Estimates, from a fitted model

For each compound: ML-estimated bulk modulus [GPa]; ML-estimated thermal conductivity [W/m·K]; ML-estimated volume per atom [Å³ per atom]; ML-estimated Debye temperature [kelvin]
Zr3Si0.26Ge0.74C2 | 168 24 15.04 559
K(OsAl3)4 | 115 10 16.65 374
Nb2SiAu | 190 14 16.44 300
La0.85Sm0.15Au0.936Sb2 | 76 12 25.6 212
LiBa2Te | 20.6 2.2 38.6 158
Ga3S | 55 19 19.63 280
Ba0.9Sr0.1Te | 33.0 2.6 41.6 173
Zn3RhF9 | 81 2.4 11.70 371
NdAuCd | 76 12 23.4 187
TaF2 | 110 5.0 12.96 284
RbSn3 | 19.7 1.1 35.9 154
Hf(WSe4)2 | 23.9 1.4 26.5 160
Co2CuAl [Fm-3m] | 162 69 11.79 440
ErPtSn | 123 18 21.0 252
YCrSb3 | 79 8 23.8 227
La2Pt2S5 | 94 2.4 21.1 260
EuNiMg0.9Y0.1 [Pnma] | 40.9 14 23.6 219
PO2 | 25.5 5.0 13.53 350
BaTi2 | 32.6 4.7 28.4 185
CaSnNi | 68 16 21.3 280
Te2Pd0.8Au0.2 | 63 13 24.5 205
La2.1Al0.9Ta2N5Se2 | 128 2.5 16.26 357
Sr2Cl2O [Ibam] | 45.5 2.0 24.0 259
P8O11 | 14.0 4.7 15.56 289